* MgTiSb2O8 (space group Cmm2, #35): ML-r2SCAN electronic permittivity by r2SCAN 4.43